Compound, Method, Remark, Electron barrier height [eV]
Fm-3m Ag(111) on Fm-3m Li3Sb(111), ML-r²SCAN+rVV10 with HSE06 band edges, this method failed a lab check, 0.71
"Nb (110) contact to orthorhombic CsPbBr3 (010), fit 2", ML-r²SCAN+rVV10 with HSE06 band edges, this method failed a lab check, 0.83
Au (110) contact to AlInN2 (100) [wurtzite (11-20)], ML-r²SCAN+rVV10 with HSE06 band edges, this method failed a lab check, 1.07
Co2FeAl (100) contact to CaTa4O11 (10-12), ML-r²SCAN+rVV10 with HSE06 band edges, this method failed a lab check, 1.32
MoGe2 (101) contact to Bi2Te2S (0001), ML-r²SCAN+rVV10 with HSE06 band edges, this method failed a lab check, -0.66
Fm-3m Co2MnGe(100) on P4/nmm SnO(001), ML-r²SCAN+rVV10 with HSE06 band edges, this method failed a lab check, -0.06
CoSi2 (110) contact to BaSb2O6 (11-20), ML-r²SCAN+rVV10 with HSE06 band edges, this method failed a lab check, 0.87
Ti5Si3 (10-10) contact to MgO (100), ML-r²SCAN+rVV10 with HSE06 band edges, this method failed a lab check, 1.90
Fm-3m Al(111) on P-4m2 InGaSb2(100) [zincblende (110)], ML-r²SCAN+rVV10 with HSE06 band edges, this method failed a lab check, -0.03
PrCd (100) contact to GdInO3 (10-10), ML-r²SCAN+rVV10 with HSE06 band edges, this method failed a lab check; 4f levels left out, -0.01
Nb3Au (111) contact to Cs2GeF6 (111), ML-r²SCAN+rVV10 with HSE06 band edges, this method failed a lab check, 1.21
Pt (110) contact to CuNbO3 (110), ML-r²SCAN+rVV10 with HSE06 band edges, this method failed a lab check, 0.95